Neural-network predictions (not first-principles results):

We ran ML-r²SCAN+rVV10 and r²SCAN on TlP7 (space group Pbcm, no. 57) and found that its total intensity of the IR-active modes is 506 km/mol.
When BaMn2SbP (space group I4mm) is calculated with ML-r²SCAN+rVV10 and r²SCAN, the max. thickness-mode k² is 0.42 %.